Surrogate-model predictions

When migration of the Cl_C–V_C pair in C1 Si1 (P6_3mc, no. 186) (4H, q = -1) is calculated with ML-predicted DFT-HSE06, the migration barrier is 4.01 eV.